Estimated by a model fitted to DFT

wurtzite AlN (space group P63mc), I at a site normally held by N directly beside a single H interstitial by ML-estimated HSE06 => binding energy (attraction positive) for I_N(+2) + H_i(+1) → I_N–H_i(+3) -0.79 eV
4H-SiC, C interstitial as a nearest neighbour of Ti at a site normally held by Si by ML-estimated HSE06 => binding energy (attraction positive) for Ti_Si(0) + C_i(-2) → Ti_Si–C_i(-2) 1.52 eV
β-Ga2O3 (space group C2/m), first-neighbour pair formed by Te substituting for O and a single Zn atom replacing Ga by ML-HSE06 => defect-pair binding energy for Te_O(+4) + Zn_Ga(+1) → Te_O–Zn_Ga(+5) 2.79 eV
alpha-Al2O3, Hf on Al's site next to interstitial C by estimated HSE06 => binding energy of the 0 complex 1.76 eV
α-SnO (space group P4/nmm), nearest-neighbor pair of a nitrogen interstitial and boron in place of one tin atom by ML-estimated HSE06 => binding energy (positive if they attract) (B_Sn(0) + N_i(+1) → B_Sn–N_i(+1)) 1.14 eV
molybdenite (MoS2) (space group P63/mmc), nearest-neighbor pair of Sr in place of one Mo atom and Nb replacing a Mo atom by estimated HSE06 (remark: shallow levels aren't counted) => -1/-2 level relative to the VBM 0.81 eV
silicon, As_Si-Pd_Si pair by ML-predicted HSE06 (remark: shallow levels aren't counted) => thermodynamic +1/0 level above the valence band 0.55 eV
BeO, +1 state of the As_Be-V_Be pair, wurtzite by ML-predicted r2SCAN => long-range migration barrier 2.58 eV
GeO2 (space group P42/mnm), Sr on the Ge site paired with a Ge vacancy in the -6 charge state, rutile by estimated HSE06 => diffusion barrier 2.61 eV
monoclinic ZrO2, complex of a single F atom replacing O and one Ba atom in place of a host Zr atom at nearest-neighbour separation by ML-predicted HSE06 (remark: shallow levels aren't counted) => transition level above valence band (+2/+1) 0.51 eV
sphalerite ZnTe, one Ga atom in place of a host Te atom next to P on the Te sublattice by ML-estimated HSE06 => binding energy when E_F lies at the conduction band's bottom -0.08 eV
α-Ge, Co_i-Cu_i complex by ML-predicted HSE06 => E_B (neutral) 0.07 eV
bixbyite In2O3 (space group Ia-3), Si occupying one O site adjacent to one Sr atom in place of a host In atom by ML-predicted HSE06 (remark: shallow levels aren't counted) => ε(+3/+1) − E_V 2.26 eV
monoclinic HfO2, Y_Hf-N_i pair by estimated HSE06 (remark: shallow levels aren't counted) => ε(+3/+2) referenced to the valence band edge 0.11 eV
TiN, Bi(Ti) diffusing via V(Ti), rock-salt by surrogate r2SCAN => kinetic barrier to long-range diffusion 4.11 eV
cubic BAs, Re on B's site next to Si on As's site by estimated HSE06 (remark: shallow levels aren't counted) => transition level above valence band (0/-1) 1.72 eV
zinc-blende ZnSe, Zr on Zn's site next to a vacancy of Zn by ML-predicted HSE06 (remark: shallow levels aren't counted) => E(+2/+1) − E_VBM 0.03 eV
cubic Y2O3 (space group Ia-3), 1NN complex of interstitial H with Mn substituting for Y by estimated HSE06 => binding energy (positive if they attract) (Mn_Y(+2) + H_i(+1) → Mn_Y–H_i(+3)) -0.22 eV
SiGe, ordered as zinc blende (the real alloy is random), Cu_i-Cu_i complex by surrogate HSE06 => binding energy of the pair in charge state 0 0.94 eV
wurtzite GaN, chlorine on the nitrogen site beside arsenic replacing a nitrogen atom by estimated HSE06 => pair binding energy at total charge 0 0.15 eV
diamond, interstitial Fe atom carrying total charge 0 by ML-predicted HSE06 => migration barrier 1.39 eV
cubic Sc2O3, 1NN complex of Lu on the Sc sublattice with substitutional Sn on the Sc site by surrogate HSE06 (remark: shallow levels aren't counted) => transition level above valence band (+1/-1) 4.33 eV
rutile SnO2, Ca-on-Sn substitution and C occupying one O site on neighbouring sites by surrogate HSE06 (remark: shallow levels aren't counted) => transition level above valence band (+4/+2) 1.58 eV
CaF2 (space group Fm-3m), Na_Ca-C_i pair by ML-estimated HSE06 => binding energy (positive if they attract) (between neutral defects) 4.53 eV
sinoite (Si2N2O), S_N-V_N complex by ML-estimated HSE06 => binding energy of the -2 complex 0.52 eV
cubic BN, Nb_B substitutional defect with one Na atom in place of a host B atom as its nearest neighbour by ML-predicted HSE06 => binding energy (positive if they attract) (Na_B(-2) + Nb_B(+1) → Na_B–Nb_B(-1)) 2 eV
HfZrO4 (space group Pc), one Sr atom in place of a host Hf atom in the first coordination shell of Mn substituting for Hf, an ordered alloy by ML-HSE06 (remark: shallow levels aren't counted) => transition level below conduction band (-3/-4) 2.29 eV
β-Si3N4, Zn_Si-Zr_Si complex by surrogate HSE06 (remark: shallow levels aren't counted) => -1/-2 ionization level above the VBM 1.54 eV
zinc-blende GaAs (space group F-43m), substitutional F on the As sublattice paired with Y in place of one Ga atom by ML-predicted HSE06 => reaction energy gain for F_As(0) + Y_Ga(0) → F_As–Y_Ga(0) 1.17 eV
YOF (space group R-3m), interstitially diffusing Sb carrying total charge +5, rhombohedral by estimated r2SCAN => diffusion barrier 3.03 eV
Cu2O, interstitially diffusing Ru in charge state +2, cuprite by ML-predicted HSE06 => migration barrier 1.26 eV
alpha-quartz SiO2 (space group P3221), P_O substitutional defect directly beside a single Na interstitial by ML-HSE06 => binding energy of the neutral pair 4.7 eV